Estimates, from a fitted model

# ML-estimated highest phonon frequency [cm⁻¹]; ML-estimated volume per atom [Å^3]
MnSbSe3 | 230 25
Hf0.736Sn0.184Se | 220 21
WGeO4 | 840 10.7
F0.3H1.7 | 3300 10.8
Cl6HfRb2 | 320 29
RbNbPt3O9 | 790 14.5
K2CdAu2Br10 | 250 32
Ag2MnS2 | 300 19.1
Sr2Cd0.95Mn0.05WO6 | 830 13.5
BeGeAs2 | 560 19.6
RuCrAs | 320 14.3
HoZn2SbS6 | 380 22
Y2BaI8 | 170 41
Dy2NiMnO6 (Pnma) | 650 10.9
NiMnNd2O6 | 640 11.3
Ta2S2I3 | 440 28